- P-6m2 GaSe(0001) on R3m MoS2(0001): ML-r2SCAN+rVV10 with HSE06 band edges valence-band edge of GaSe above that of MoS2 0.23 eV
- rhombohedral ZrCl2 (0001)/half-Heusler LiZnN (110) junction: ML-r2SCAN+rVV10 with HSE06 band edges valence-band edge of ZrCl2 above that of LiZnN 0.00 eV
- rhombohedral LaAlO3 (0001)/trigonal Mg4Ta2O9 (0001) junction: ML-r2SCAN+rVV10 with HSE06 band edges valence-band edge of LaAlO3 above that of Mg4Ta2O9 0.02 eV
- tetragonal CdZnTe2 (100) [zincblende (110)]/cubic LaAlO3 (110) junction: ML-r2SCAN+rVV10 with HSE06 band edges valence-band edge of CdZnTe2 above that of LaAlO3 2.57 eV
- monoclinic LaTaO4 (001)/cubic ZnGa2O4 (110) junction, coincidence cell 2: ML-r2SCAN+rVV10 with HSE06 band edges valence-band edge of LaTaO4 above that of ZnGa2O4 0.41 eV
- tetragonal K2PtCl4 (100)/cubic SrF2 (111) junction: ML-r2SCAN+rVV10 with HSE06 band edges valence-band edge of K2PtCl4 above that of SrF2 3.89 eV
- Fm-3m KBr(100) on Fm-3m PbSe(100): ML-r2SCAN+rVV10 with HSE06 band edges valence-band edge of KBr above that of PbSe -2.65 eV
- wurtz-stannite AgCd2GaS4 (100)/cubic Ge (111) junction: ML-r2SCAN+rVV10 with HSE06 band edges valence-band edge of AgCd2GaS4 above that of Ge -1.67 eV
- Fm-3m NaCl(110) on I41/amd ZrSiO4(110): ML-r2SCAN+rVV10 with HSE06 band edges valence-band edge of NaCl above that of ZrSiO4 0.47 eV
- NaCl-type LiH (100)/tetragonal ZnGeAs2 (110) junction: ML-r2SCAN+rVV10 with HSE06 band edges valence-band edge of LiH above that of ZnGeAs2 -1.33 eV
- tetragonal AgGaSe2 (101)/orthorhombic Te2SO7 (010) junction: ML-r2SCAN+rVV10 with HSE06 band edges valence-band edge of AgGaSe2 above that of Te2SO7 3.79 eV
- C2/m Gd3BiO3(100) on Fm-3m SnF3(110): ML-r2SCAN+rVV10 with HSE06 band edges (remark: 4f levels left out) valence-band edge of Gd3BiO3 above that of SnF3 3.50 eV